Estimates, from a fitted model

For each compound: ML-estimated mean atomic volume [Å³]; ML-estimated Young's modulus E [GPa]; ML-estimated characteristic Debye temperature [K]
cobalt strontium oxide Co₀.₄₉Sr₀.₅₁O: 14.43 119 370
SrBrF4: 16.98 42.0 240
Ni₇H₈P₂O₁₆: 8.94 123 540
Rb4TaS2Cl17: 29.2 12.7 140
Pd3Pb2S2: 20.2 57 170
triclinic H₇SeIO₁₀ (#2): 10.67 27.2 270
ReC₄S₄F: 20.3 16.2 170
orthorhombic lanthanum vanadium sulfide La₈V₇S₂₂ (#37): 20.2 99 320